formula  symmetry  system  method  remark  result
amorphous Ir47Hf27Mg26 oxide  -  -  ML-r²SCAN+rVV10  a learned potential made the glass  density (d) 8.1 g/cm³
SrBa4Sb3O12  #229  neutral strontium monovacancy (VSr), Sr-rich  ML-DFT-r2SCAN  -  E_form 3.2 eV
amorphous Ge28Ga12Te35Se25  -  -  ML-r²SCAN+rVV10  a learned potential made the glass  density (d) 5.1 g/cm³
GeO2  #60  arsenic at the germanium position (AsGe), under the most favorable growth conditions for the defect  ML-r²SCAN with HSE06 band edges  further charges may be stable  ΔH_f (E_F = E_VBM + E_g/2) -0.3 eV
fcc Cu (100)/orthorhombic MgGeN2 (010), lattice match 2  -  -  ML-r²SCAN+rVV10 with HSE06 band edges  this method failed a lab check  E_c − E_F at the interface 1.9 eV
NiC4Li2O4·3H2O  #2  -  ML-DFT-HSE06  -  estimated E_gap 4.8 eV
hexagonal In2ZnS4  #186  at T = 300 K  ML-r²SCAN+rVV10  -  lattice contribution to thermal conductivity in the isotopically pure limit 4 W/m·K
GaV3Tl9Ti9O30  #2  -  ML-DFT-r2SCAN  -  estimated E_gap 0.4 eV
Cu2S  #96  carbon at the sulfur position (CS), under the most favorable growth conditions for the defect  ML-r²SCAN with HSE06 band edges  further charges may be stable  ΔH_f (E_F = E_VBM + E_g/2) 3.8 eV
Sr3MgZn2S6  Imm2  temperature: 300  ML-r²SCAN+rVV10  -  average lattice thermal conductivity κ_L at 300 K without isotope scattering (Boltzmann transport equation, r2SCAN) 1.9 W/m·K
Cu2Ni3Zr  #164  -  ML-r²SCAN+rVV10, quasi-harmonic to first order  -  mean linear thermal expansion coefficient at 300 K from r2SCAN 11 ×10⁻⁶ K⁻¹
amorphous Ta45Bi35Al20 oxide  -  -  ML-r²SCAN+rVV10  a learned potential made the glass  density (d) 7.5 g/cm³